Neural-network predictions for known or invented materials (not calculations)

Q: What does ML-HSE06 give for the (101) surface of CaZnSe2 in Pnma (from the bulk band edges)?
A: The E_vac − E_VBM is 5.70 eV.

Q: What does ML-HSE06+SOC give for In0.625Al0.375As0.5625P0.4375/AlAs0.5Sb0.5 on In0.6875Al0.3125P(110) (remark: this method failed a lab check)?
A: The conduction band offset (second layer relative to the first layer) is -0.01 eV.

Q: What does ML-r²SCAN give for Ti₃IrCu₂ intermetallic in Cmmm?
A: The K0 is 168 GPa.

Task: estimate the ML-r²SCAN result for the V–Mo antisite pair in V₂MoO₈ (vanadium molybdenum oxide) in Cm (charge: 0).
Answer: formation energy of a pair of neighbouring anti-site defects 0.10 eV

Task: estimate the ML-r²SCAN result for KSrV2O6 in P63/mmc.
Answer: shear modulus G 45.0 GPa

Task: estimate the ML-r²SCAN result for Ge₂WO₅ in Pbcn.
Answer: electron band mass 1.57 m₀

Q: What does ML-r²SCAN give for Ru3Ni on amorphous ZrO2 (remark: a learned potential made the glass)?
A: The unrelaxed work of separation is 2.05 J m-2.

Q: What does ML-HSE06+SOC give for the interface of Ga₀.₁₂₅In₀.₈₇₅As with ZnTe, (001) orientation, at the in-plane lattice constant of GaSb (remark: this method failed a lab check)?
A: The conduction band offset (second layer relative to the first layer) is 1.55 eV.